At the ML-DFT-r2SCAN level, ULuSr₂O₆ in P2₁/c shows a vibrational free energy F_vib at T = 298 K of 12 meV/atom.
At the ML-r²SCAN+rVV10 level, SrCa2As2 in P-3m1 shows a vibrational free energy F_vib at T = 298 K of -34 meV/atom.
According to ML-r²SCAN+rVV10, Bi(S2)F2 in P2/c has a vibrational free energy F_vib at T = 298 K of -11 meV/atom.
According to ML-DFT-r2SCAN, WK₂O₄ in Pnma has a vibrational free energy F_vib at T = 298 K of 4 meV/atom.
According to ML-DFT-r2SCAN, Li3BeAlSi2O8 in P21212 has a vibrational free energy F_vib at T = 298 K of 82 meV/atom.
According to ML-DFT-r2SCAN, Ta4AlC3 in P63/mmc has a vibrational free energy F_vib at T = 298 K of 32 meV/atom.
According to ML-DFT-r2SCAN, LaAu2 in Imma has a vibrational free energy F_vib at T = 298 K of -82 meV/atom.
At the ML-DFT-r2SCAN level, Bi₂PN in P1 shows a vibrational free energy F_vib at T = 298 K of -23 meV/atom.
At the ML-r²SCAN+U level, TcNi₂Mg₄O₈ in Fmmm shows a vibrational free energy F_vib at T = 298 K of 49 meV/atom.
At the ML-r²SCAN+rVV10 level, Ga₂CdOSe₃ in P1 shows a vibrational free energy F_vib at T = 298 K of -20 meV/atom.
At the ML-DFT-r2SCAN level, InBiSeO₆ in P3̄1c shows a vibrational free energy F_vib at T = 298 K of 35 meV/atom.
At the ML-r²SCAN+rVV10 level, Ba3HfS5 in Pnma shows a vibrational free energy F_vib at T = 298 K of -31 meV/atom.
At the ML-r²SCAN+U level, AgCO₃ in C2/c shows a vibrational free energy F_vib at T = 298 K of 65 meV/atom.
According to ML-DFT-r2SCAN, AgYSrS₃ in Cmcm has a vibrational free energy F_vib at T = 298 K of -28 meV/atom.
According to ML-DFT-r2SCAN, YBiSr2O6 in C2 has a vibrational free energy F_vib at T = 298 K of 18 meV/atom.
At the ML-DFT-r2SCAN level, In₂Te₂Se in P3̄m1 shows a vibrational free energy F_vib at T = 298 K of -64 meV/atom.